About these data: all values are estimated by a machine-learned model of the named method and are neither calculated nor measured. Some random noise has been added.

ML-predicted HSE06 predicts the neutral-pair binding energy (positive when the pair is more stable than its separate neutral parts) for an adsorbed Na atom adjacent to substitutional H on the Se site in monolayer MoSe2 to be about 1.76 eV.
The entry for W substituting for Si adjacent to the Ge_Si substitutional defect in 4H-SiC records the ML-predicted HSE06 neutral-pair binding energy as 0.9 eV.
Density functional theory with ML-predicted HSE06 puts the complex binding energy (sum of the two neutral formation energies minus that of the neutral pair) for GaSb containing one S atom in an interstitial position and the P-on-Sb substitution as nearest neighbours at 1.0 eV.
With ML-predicted HSE06, the pairing energy (isolated neutral defects minus neutral pair, positive if bound) for AlN containing one Ag atom in place of a host Al atom and Cr at an interstitial site as nearest neighbours is 5.7 eV.
ML-predicted HSE06 puts the pair dissociation energy (energy needed to split the neutral pair into isolated neutral defects) for substitutional W on the Ga site directly beside the Pd_Ga substitutional defect in wurtzite GaN at 1.3 eV.
What does ML-predicted HSE06 give for the pair dissociation energy (energy needed to split the neutral pair into isolated neutral defects) of a vacancy on the Zn sublattice in zinc-blende ZnS after capturing the Fe interstitial? about 5.6 eV.
